In place of calculations or measurements, all entries below give a machine-learned model's estimate of what the named method would yield. Some random noise has been added.

Applied to the nearest-neighbour configuration of the F-on-Sb substitution and a single Ge atom replacing Ga in zinc-blende GaSb, estimated HSE06 gives the pair binding energy (energy of the isolated neutral defects minus that of the neutral pair) as 1.05 eV.
For a pair of adjacent defects in germanium comprising a substitutional Pt atom and the Al interstitial, we find the estimated HSE06 defect binding energy (pair and separate parts all uncharged, positive means bound) to be about 2.4 eV.
For the binding energy for one Ag atom in an interstitial position taken up by the Sn monovacancy in SnO (remark: all defects neutral), the estimated HSE06 value is 1.49 eV.
In the case of an interface holding Ti at a dose of 9.1e14 cm^-2 between Cr(110) and WB(112) (α-MoB structure) (remark: not checked against measurements), the relaxed separation work from estimated r2SCAN is 3.7 J/m2.
Applied to HfO2(100) (polar orthorhombic hafnia structure) coated with In(101), with N impurities at 6.6e14 cm⁻² at the boundary (remark: not checked against measurements), estimated r2SCAN gives the relaxed interfacial work of separation as 1.03 J/m2.
Within estimated r2SCAN, the best-site segregation energy (interface minus semiconductor interior) for Se on the Si sublattice at the Zr5Ge3 (Mn5Si3 type)/SiGe(110) interface (remark: an idealized interface) comes to -2.8 eV.
The predicted segregation energy per atom (most stable interface position minus a position inside the semiconductor) for the Ta2B (relaxed from COD 1511330)/Si(110) heterointerface hosting one Pd atom in an interstitial position (remark: an idealized interface), using estimated r2SCAN, is -1.7 eV.
In the estimated r2SCAN description of Au(111) on SrMoO4(001) (scheelite structure) with O at a coverage of 0.93 ML trapped beneath the film (remark: not checked against measurements), the relaxed interfacial work of separation is 0.21 J/m².
In estimated HSE06, the total binding energy associated with the MgSbV complex in silicon (remark: all defects neutral) is about 4.3 eV.
Estimated stepwise interstitial binding energy for a vacant site bordered by one N in substitutional positions in germanium with the Cr_i defect attached (remark: all defects neutral) (estimated HSE06): 4.39 eV.
The interfacial segregation energy for an interface between ZrGe2 (C49) and SiGe(110) containing B occupying one Si site (remark: an idealized interface), according to estimated r2SCAN, is 0.3 eV.
